The following values are all machine-learning estimates of the named functional's results, rather than calculations or measurements. Some random noise has been added.

The entry for the Ni interstitial held at a vacancy whose nearest neighbours include two B in germanium records the ML-HSE06 hybrid DFT interstitial binding energy (relative to the existing neutral cluster and a distant neutral interstitial, positive if bound) as 2.68 eV.
Next is Ru(0001) in contact with litharge-type PbO(001) across an interface containing 3.2 O atoms per square nanometre (remark: this method failed a lab check: a work of adhesion's change between two substrates), where ML-r2SCAN+rVV10 puts the relaxed work of separation (impurity left on the energetically preferred surface) at 1.0 J/m2.
Density functional theory with ML-r2SCAN meta-GGA puts the bulk-to-interface transfer energy (dopant energy at the best interface site minus that in the semiconductor) for the Sn_Si substitutional defect sitting between the Ru (hcp) film and the Si(110) surface (remark: an idealized interface) at about -0.1 eV.
When the complex formed by a Ru interstitial defect and Sc substituting for Hf in m-hafnium dioxide is treated with ML-HSE06 hybrid DFT, the binding energy (positive if they attract) (between neutral defects) is 4.9 eV.
Within the ML-HSE06 hybrid DFT approximation, the pairing energy (isolated defects minus complex) for neutral defects for the complex formed by interstitial O and interstitial Na (Oᵢ–Naᵢ) in zinc-blende Si₀.₅Ge₀.₅ (an ordered alloy) takes the value 1.0 eV.
Within the ML-r2SCAN meta-GGA approximation, the best-site segregation energy for one Ta atom in an interstitial position at the Si(001) face beneath a layer of NbB (relaxed from COD 1511254) (remark: an idealized interface) takes the value -3.3 eV.
The ML-HSE06 hybrid DFT pairing energy (neutral defects, isolated defects minus complex) for a vacancy of O next to Cd on Hf's site in monoclinic HfO2 (P21/c) is 5.9 eV.
For the NbAu2/Si(001) heterointerface hosting the Ta_i defect (remark: an idealized interface), ML-r2SCAN meta-GGA gives the bulk-to-interface transfer energy (dopant energy at the best interface site minus that in the semiconductor) as -2.7 eV.
Within ML-HSE06 hybrid DFT, the binding energy (positive if they attract) (between neutral defects) for a complex of the Ni interstitial and a substitutional P dopant in Ge comes to 0.76 eV.
This section concerns the NiAl(110)/antifluorite-type Li2O(110) interface with a sheet density of 9.1e14 N atoms per cm² (remark: not checked against measurements), whose relaxed separation work (lower of the values for leaving the impurity on the film or on the substrate) in ML-r2SCAN meta-GGA is about 1.8 J/m2.
